Machine-learning estimates, not calculations

formula & theory & remark & work of separation [J/m^2] \\
\hline
cubic KCl (100)/cubic CdTe (110) stack & ML-predicted r²SCAN+rVV10 & - & 0.23 \\
NaCl-type NaI (100)/trigonal SnS$_{2}$ (0001) stack & ML-predicted r²SCAN+rVV10 & - & 0.2 \\
F-43m HfPdSn(110) on Fm-3m LaP(100) & ML-predicted r²SCAN+rVV10 & - & 1.81 \\
trigonal Li$_{2}$CeP$_{2}$ (0001)/hexagonal WS$_{2}$ (0001) stack & ML-predicted r²SCAN+rVV10 & - & 0.38 \\
film of ε-Cu15Si4(100) on cubic Tl2PtCl6(100) & ML-predicted r²SCAN+rVV10 & this method failed a lab check: work of separation & 0.64 \\
film of Pd (001) on In$_{2}$O$_{3}$ (0001) (corundum type) & ML-predicted r²SCAN+rVV10 & this method failed a lab check: a work of adhesion's change between two substrates & 1.6 \\
Au(001) on MgB2(10−11) (aluminium diboride structure) & ML-predicted r²SCAN+rVV10 & this method has passed no lab check, and failed one on pairs that react & 2.53 \\
cubic V$_{3}$Sn (110)/cubic ZrIr$_{3}$ (111) stack & ML-predicted r²SCAN+rVV10 & - & 5.34 \\
film of Sr (001) on HfO$_{2}$ (111) (baddeleyite type) & ML-predicted r²SCAN+rVV10 & this method failed a lab check: a work of adhesion's change between two substrates & 0.87 \\
hexagonal WN (0001)/trigonal SiO$_{2}$ (10-11) stack & ML-predicted r²SCAN+rVV10 & this method failed a lab check: work of separation & 3.06 \\
tetragonal AgGaS$_{2}$ (110)/tetragonal CdSiAs$_{2}$ (110) stack & ML-predicted r²SCAN+rVV10 & - & 0.82 \\
orthorhombic SiSe$_{2}$ (100)/orthorhombic FeP$_{2}$ (001) stack & ML-predicted r²SCAN+rVV10 & - & 0.57 \\